Q: What does ML-r2SCAN+rVV10 with HSE06 band edges give for F-43m GaP(110) on Cmc21 Ca3Ti2O7(100)?
A: The valence band step from Ca3Ti2O7 to GaP is 2.78 eV.

Q: What does ML-r²SCAN give for Ac3SbP2 (Immm, No. 71)?
A: The bulk modulus K is 61 GPa.

Q: What does ML-r²SCAN give for RhY on amorphous HfO2 (remark: a learned potential made the glass)?
A: The work of adhesion Wad for rigid separation is 3.13 J m⁻².

Q: What does ML-r2SCAN+rVV10 give for an orthorhombic NiGe(101)/trigonal GeO2(10-11) junction (remark: this method failed a lab check)?
A: The work of separation is 1.73 J m⁻².

Task: estimate the ML-r²SCAN result for crystalline Hf3TaN4 on amorphous Al2O3 with 4.5 O/nm² between them (remark: a learned potential made the glass).
Answer: work of adhesion Wad for rigid separation 4.70 J m⁻²

Task: estimate the ML-r2SCAN with HSE06 band edges result for Ag on Be's site in Be5Te3Se2 (I-4m2) (in the growth that favours it most) (remark: further charges may be stable).
Answer: E_form (EF at midgap) 0.20 eV

Q: What does ML-r2SCAN+rVV10 give for amorphous Sb33Si3Se64 (remark: a learned potential made the glass)?
A: The E is 18.6 GPa.

Q: What does ML-r²SCAN give for TiRhPt3 (C2/m, No. 12)?
A: The estimated energy gap is 0.00 eV.

Task: estimate the ML-HSE06 + SOC result for the In0.9375Ga0.0625P/Zn0.875Mg0.125Se0.75Te0.25 heterojunction, coherently strained to (001)-oriented GaAs (remark: this method failed a lab check).
Answer: valence band step from Zn0.875Mg0.125Se0.75Te0.25 to In0.9375Ga0.0625P 0.17 eV

Task: estimate the ML-HSE06 result for Zn2P2O7 (C2/m, No. 12).
Answer: estimated energy gap 5.97 eV

Q: What does ML-r²SCAN give for Rb2EuNb5O15 (Pbam, No. 55)?
A: The hole mass is 6.3 m_0.

Task: estimate the ML-r2SCAN+rVV10 result for an orthorhombic ZnSiN2(100)/tetragonal ZrO2(101) junction (remark: this method failed a lab check).
Answer: work of separation 2.13 J m⁻²

Q: What does ML-HSE06 give for Ni2MgSi (P4/mmm)?
A: The estimated energy gap is 0.00 eV.

Task: estimate the ML-r2SCAN+rVV10 result for SrMgGeS4 (P2_1/m, No. 11).
Answer: hole mass 0.98 m_0

Task: estimate the ML-HSE06 + SOC result for the Hg0.5625Zn0.4375S/Hg0.5Cd0.25Mg0.25Se heterojunction, coherently strained to (110)-oriented In0.3125Ga0.6875As (remark: this method failed a lab check).
Answer: conduction band step from Hg0.5625Zn0.4375S to Hg0.5Cd0.25Mg0.25Se 0.09 eV

Q: What does ML-r²SCAN give for Rb2BaCeO4 (P2/m, No. 10)?
A: The me* is 23.1 m_0.

Task: estimate the ML-r²SCAN result for Ti6Zn4Cr4ReIr4 (P-62m, No. 189).
Answer: estimated energy gap 0.00 eV

Task: estimate the ML-r2SCAN+rVV10 with HSE06 band edges result for a Te_Sc center in BiScTe3 (R3m, No. 160) (in the growth limit that most favours this defect) (remark: further charges may be stable).
Answer: E_form (EF at midgap) 0.99 eV

Task: estimate the ML-HSE06 + SOC result for the Al0.9375Ga0.0625As0.875Sb0.125/In0.75Ga0.25P heterojunction, coherently strained to (001)-oriented Al0.0625Ga0.9375As (remark: this method failed a lab check).
Answer: conduction band step from Al0.9375Ga0.0625As0.875Sb0.125 to In0.75Ga0.25P -0.19 eV

Q: What does ML-r²SCAN give for scheelite-type NaReO4 (for T = 300 K)?
A: The lattice thermal conductivity without isotope scattering is 0.99 W/mK.

Q: What does an ML model of a learned potential give for amorphous 66.7SiO2–30.7Al2O3–2.7Ta2O5 (mol%)?
A: The density is 2.67 g/cm3.

Task: estimate the ML-r2SCAN+rVV10 with HSE06 band edges result for a Sb_Te center in Ag2CdGeTe3Se (Cm, No. 8) (in the growth limit that most favours this defect) (remark: further charges may be stable).
Answer: E_form (EF at midgap) 1.05 eV

Q: What does ML-r²SCAN give for Li4Co3Ge3O12F (P-43n, No. 218)?
A: The shear elastic modulus is 30.1 GPa.

Task: estimate the ML-r²SCAN result for the Ba4La2C9 (010) surface (C2/m, No. 12).
Answer: r²SCAN adsorption energy of NH3 -0.79 eV

Q: What does ML-HSE06 give for the (31-2) surface of BaCoN3 (C2/m) (from the bulk band edges)?
A: The ionization potential is 4.19 eV.

Task: estimate the ML-r²SCAN result for LiTaOsSn (F-43m, No. 216).
Answer: estimated energy gap 0.88 eV

Task: estimate the ML-r²SCAN result for the (11-22) surface of MnFe2Pd (P63/mmc).
Answer: specific surface energy 1.81 J m⁻²

Q: What does ML-HSE06 + SOC give for the Al0.3125Ga0.6875P/Hg0.125Zn0.875S0.6875Se0.3125 heterojunction, coherently strained to (001)-oriented GaAs (remark: this method failed a lab check)?
A: The valence band step from Hg0.125Zn0.875S0.6875Se0.3125 to Al0.3125Ga0.6875P is 0.58 eV.

Task: estimate the ML model of the study of adsorption in HSE06+D4 (starting from r2SCAN's structures) result for the (101) surface of Sr2AlPO6 (I4/m).
Answer: H adsorption energy (HSE06+D4) 0.78 eV

Task: estimate the ML-r²SCAN result for HfZrO4 (Pmma).
Answer: ε_elec from r2SCAN 4.63

Task: estimate the ML-r²SCAN result for CaSn2Sb2Au8 (Pm, No. 6).
Answer: bulk modulus K 80 GPa

Q: What does ML-r²SCAN give for Ca4Ni3Au (Pmm2)?
A: The shear elastic modulus is 23.3 GPa.